# Approximate values from a learned model for materials that may not exist (not first-principles results)

Q: What does ML-r²SCAN with HSE06's shift give for a-Ge₃Te₅Se₂ (remark: a learned potential made the glass; this method failed a lab check)?
A: The predicted Tauc gap energy ET is 0.7 eV.

Q: What does ML-r²SCAN with HSE06 band edges give for As on Nb's site in NbO(AsO4) (space group P4/n) (in the growth that favours it most) (remark: further charges may be stable)?
A: The defect formation energy E^f for a mid-gap Fermi level is 0.6 eV.

Q: What does ML-r2SCAN meta-GGA give for Va_N⁰ in Hf₃MoN (space group Cmcm) (N-rich)?
A: The ΔEf is 4.2 eV.

Q: What does ML-r²SCAN+U give for barium tellurite (space group Pnma)?
A: The formation enthalpy is -2.2 eV atom⁻¹.

Q: What does ML-r2SCAN meta-GGA give for a (031)-oriented Ac₅C₂Br₉ surface (space group Immm)?
A: The surface energy is 0.3 J/m^2.

Task: estimate the ML-r2SCAN meta-GGA result for a (310)-oriented Y₂AuAl₂ surface (space group P4/mbm).
Answer: workfunction 3.6 eV

Q: What does ML-HSE06 hybrid DFT give for a-GeSbSe (atomic ratio Ge:Sb:Se = 16:25:59) (remark: a learned potential made the glass)?
A: The predicted electronic gap not counting tail states is 2.0 eV.

Task: estimate the ML-r²SCAN+rVV10 result for Ir(001) on BaF2(110) (fluorite structure) (remark: this method failed a lab check).
Answer: work of interfacial separation per unit area 0.6 J/m^2